Estimates, from a fitted model

For each compound: ML-estimated heat conductivity [W/(m K)]; ML-estimated rigidity [GPa]
ScMo6S8 = 2.41 48.2
CsIr2F7 = 1.80 23.1
In2Ag2MoSeS5 = 0.61 18.3
ErH5C5I3 = 1.90 6.9
Ca1.004Mg0.982In0.0093Al0.0016Cd0.003C2O6 = 5.4 46.0
SiGeSb2 (I-42d) = 9.2 23.2
La0.97Y0.03GaO3 = 5.1 85
TiCoSb0.7Sn0.3 = 11.6 74